Compound & Symmetry & Theory & Binding energy of the electron polaron [meV] \\
\hline
barium zinc tantalate & P3̄m1 & ML-DFT (r2SCAN) & 196 \\
YTiInO5 & Cm & ML-DFT (r2SCAN) & 211 \\
Mg(AsF₆)F & Imma & ML-DFT (r2SCAN) & 260 \\
BaSrB₁₀O₁₄F₆ & C2/c & ML-DFT (r2SCAN) & 203 \\
Li2TaS3 & C2/m & ML-DFT (r2SCAN) & 78 \\
Sm2GaSbO7 & Imma & ML-DFT (r2SCAN) & 113 \\
Mg3HgS4 & Pmn21 & ML-DFT (r2SCAN) & 42 \\
La₃DyV₄Se₁₆ & Pnnm & ML-DFT (r2SCAN) & 31 \\
Ba3SbN & P63/mmc & ML-r2SCAN+rVV10 and r2SCAN & 32 \\
Ba(HF₂)₂ & Fddd & ML-DFT (r2SCAN) & 258 \\
CaAl₅O₇F₃ & Cmc2₁ & ML-DFT (r2SCAN) & 194 \\
C₃₀H₃₄O₈ & C2 & ML-DFT (r2SCAN) & 187 \\
BeCdGe₂As₄ & I4̄ & ML-r2SCAN+rVV10 and r2SCAN & 1 \\
ordered Hg₀.₂₅Cd₀.₇₅Se & I4̄ & ML-r2SCAN+rVV10 and r2SCAN & 5 \\
Zn(AsF₆)F & Imma & ML-DFT (r2SCAN) & 221 \\
Ag₅(AsO₄)Te & P4/nmm & ML-DFT (r2SCAN) & 23 \\
KZn₂Br₅ & I4/mcm & ML-r2SCAN+rVV10 and r2SCAN & 50 \\
LiEuO₂ & Pnma & ML-DFT (r2SCAN) & 221 \\
Ba₂Zn₃P₂O₂ & I4/mmm & ML-DFT (r2SCAN) & 38 \\
SiSO₄ & C2/c & ML-DFT (r2SCAN) & 288 \\
ZnSnHgAs4S8 & I-4 & ML-DFT (r2SCAN) & 38 \\
Be₂Cd₂TeSeO₂ & Pna2₁ & ML-r2SCAN+rVV10 and r2SCAN & 32 \\
Li₃Y₂PuS₆ & C2/m & ML-r2SCAN+rVV10 and r2SCAN & 122 \\
Tb6TeO12 & R-3 & ML-DFT (r2SCAN) & 158 \\